# Predictions of a model fitted to DFT for materials that may not exist

compound	method	energy per unit area to separate the interface into unrelaxed slabs [J m⁻²]
Cu(111)/single-layer HfS2	ML-r²SCAN+rVV10	1.0
TaN(110)/single-layer arsenene	ML-r²SCAN+rVV10	3.1
PtTe2/single-layer HfSe2	ML-r²SCAN+rVV10	0.3
Au(100)/single-layer PtS2	ML-r²SCAN+rVV10	0.9
NiSi2(111)/single-layer WSSe (S side down)	ML-r²SCAN+rVV10	0.4
MoSi2(110)/single-layer MoTe2	ML-r²SCAN+rVV10	0.9
monolayer α-In2Se3 (tetrahedral In down) on Au(110)	ML-r²SCAN+rVV10	0.6
Ag(111)/single-layer GaS	ML-r²SCAN+rVV10	0.4
VSe2/single-layer ZrSe2	ML-r²SCAN+rVV10	0.3
Pb(100)/single-layer Bi2Te3	ML-r²SCAN+rVV10	0.4
Sn(101)/single-layer ZrNCl	ML-r²SCAN+rVV10	0.3
monolayer MoS2 on Mo(111)	ML-r²SCAN+rVV10	2.1
MoSi2(110)/single-layer Bi2Se3	ML-r²SCAN+rVV10	1.2
As(0001)/single-layer GaTe	ML-r²SCAN+rVV10	0.2
ZrC(100)/single-layer α-In2Se3 (octahedral In down)	ML-r²SCAN+rVV10	0.7
Sn(100)/single-layer GeS	ML-r²SCAN+rVV10	0.5